Surrogate-model predictions

We ran ML-HSE06 on the vacancy next to a nitrogen interstitial defect in diamond (carbon) (remark: shallow levels aren't counted) and found that its donor level (+/0) above E_v is 1.21 eV.
When Be on Hf's site next to Nb on Hf's site in monoclinic HfO2 [P21/c] is calculated with surrogate HSE06, the E_bind (isolated defects minus complex) for (Be_Hf–Nb_Hf)[+] formed from Be_Hf[0] + Nb_Hf[+] is 0.37 eV.
We ran ML-HSE06 on niobium substituting for carbon next to a beryllium interstitial defect in 3C-silicon carbide [F4̄3m, #216] and found that its E_bind (isolated defects minus complex) for (Nb_C–Beᵢ)[+] formed from Nb_C[+] + Beᵢ[0] is 0.86 eV.
When Ptᵢ migration in ordered crystalline IGZO (q = 0) is calculated with surrogate r2SCAN, the migration barrier is 1.28 eV.
When scandium substituting for tin next to selenium substituting for oxygen in cassiterite (stannic oxide) is calculated with ML-estimated HSE06 (remark: shallow levels aren't counted), the acceptor level (0/-) above E_v is 1.67 eV.
We ran surrogate HSE06 on silver substituting for cadmium next to fluorine substituting for tellurium in cadmium telluride and found that its E_bind (isolated defects minus complex) for neutral defects is 1.97 eV.
We ran ML-estimated r2SCAN on V_Co-mediated Hf_Co diffusion in hcp cobalt and found that its migration barrier is 1.05 eV.
We ran ML-HSE06 on Cl on Si's site next to Zn on Si's site in diamond cubic Si [Fd-3m] and found that its E_bind (isolated defects minus complex) for (Cl_Si–Zn_Si)[-] formed from Cl_Si[+] + Zn_Si[2-] is 2.43 eV.
We ran ML-estimated HSE06 on aluminum substituting for silicon next to a lithium interstitial defect in α-quartz silicon dioxide [P3₂21, #154] (remark: shallow levels aren't counted) and found that its donor level (+/0) above E_v is 0.31 eV.
We ran surrogate HSE06 on fluorine substituting for arsenic next to tellurium substituting for arsenic in gallium(III) arsenide (remark: shallow levels aren't counted) and found that its transition level (+/-) above E_v is 1.03 eV.
We ran surrogate HSE06 on Nᵢ migration in magnesia (q = 0) and found that its migration barrier is 1.58 eV.
When Cl on O's site next to Cl on O's site in rutile TiO2 [P42/mnm] is calculated with surrogate HSE06, the E_bind (isolated defects minus complex) for neutral defects is 0.03 eV.
We ran ML-HSE06 on Pd migration by the interstitial mechanism in ZrSiO4 [I41/amd] (zircon-type, charge +1) and found that its migration barrier is 0.39 eV.
We ran surrogate HSE06 on V_Sc-mediated Fe_Sc diffusion in bixbyite scandium(III) oxide (q = -3) and found that its migration barrier is 2.35 eV.
When Caᵢ migration in ordered ferroelectric Hf₀.₅Zr₀.₅O₂ (q = +2) is calculated with ML-estimated r2SCAN, the migration barrier is 2.13 eV.
When Taᵢ migration in zircon-type hafnium orthosilicate (q = +1) is calculated with ML-predicted r2SCAN, the migration barrier is 0.62 eV.
When Cd on B's site next to Cl on N's site in BN [F-43m] is calculated with ML-predicted HSE06, the E_bind (isolated defects minus complex) for neutral defects is 5.5 eV.
When V_Mo-mediated Li_Mo diffusion in molybdenum is calculated with ML-estimated r2SCAN, the migration barrier is 1.27 eV.
We ran ML-HSE06 on germanium substituting for yttrium next to a potassium interstitial defect in bixbyite yttrium(III) oxide and found that its E_bind (isolated defects minus complex) for (Ge_Y–Kᵢ)[2-] formed from Ge_Y[3-] + Kᵢ[+] is 1.62 eV.
When germanium substituting for boron next to iodine substituting for arsenic in cubic boron arsenide [F4̄3m, #216] is calculated with ML-estimated HSE06, the E_bind (isolated defects minus complex) for Fermi level at the conduction band minimum is 0.22 eV.
When silver substituting for strontium next to tin substituting for titanium in tetragonal strontium titanium oxide [I4/mcm, #140] is calculated with ML-estimated HSE06 (remark: shallow levels aren't counted), the acceptor level (0/-) above E_v is 0.66 eV.
We ran surrogate HSE06 on manganese substituting for gallium next to zinc substituting for gallium in gallium(III) nitride and found that its E_bind (isolated defects minus complex) for Fermi level in the middle of the gap is 0.2 eV.
We ran surrogate HSE06 on La on Ge's site next to Se on O's site in alpha-quartz GeO2 [P3121] (remark: shallow levels aren't counted) and found that its triple donor level (3+/2+) below E_c is 4.29 eV.
We ran ML-predicted HSE06 on Be on Ga's site next to Se on Sb's site in zinc-blende GaSb [F-43m] and found that its E_bind (isolated defects minus complex) for Fermi level at the valence band maximum is 0.31 eV.